Surrogate-model predictions

1. 4H-SiC, missing carbon atom next to a manganese interstitial: ML-predicted HSE06 energy released by the reaction v_C(-1) + Mn_i(0) → v_C–Mn_i(-1) 3.72 eV